# ML estimates for real and hypothetical materials (not calculations)

Within ML-r²SCAN, CaZr2Ir2 (I4/mmm) is found to have an elastic constant C33 of 184 GPa.

Within ML-r²SCAN, ScIn3Pd3RuPt2 (No. 119) is found to have an elastic constant C33 of 206 GPa.

C6H6Au2N4Al (No. 15) was studied in ML-r2SCAN+rVV10, where its elastic constant C33 equals 46 GPa.

Within ML-r²SCAN, Y2Pt2Ge (Immm) is found to have an elastic constant C33 of 172 GPa.

Within ML-r²SCAN, CoAu2Si3 (Fddd) is found to have an elastic constant C33 of 251 GPa.

TaNbRu2O8 (No. 51) was studied in ML-r²SCAN, where its elastic constant C33 equals 475 GPa.

Within ML-r2SCAN+rVV10, Y2ScTe2 (P4/mbm) is found to have an elastic constant C33 of 119 GPa.

Within ML-r²SCAN, Y3IrGe2Al3 (P-62m) is found to have an elastic constant C33 of 203 GPa.

Within ML-r2SCAN+rVV10, Ca2SrSb2 (No. 14) is found to have an elastic constant C33 of 54 GPa.

Y2Cu2O2SeTe (No. 99) was studied in ML-r²SCAN, where its elastic constant C33 equals 104 GPa.

In2Ge2S5 (No. 33) was studied in ML-r²SCAN, where its elastic constant C33 equals 52 GPa.

Tl3SbO4 (No. 173) was studied in ML-r²SCAN, where its elastic constant C33 equals 27 GPa.